## Ca2SbBr [R-3m, No. 166]
ML-r2SCAN with spin–orbit coupling results
r2SCAN band gap with spin-orbit coupling: 1.2 eV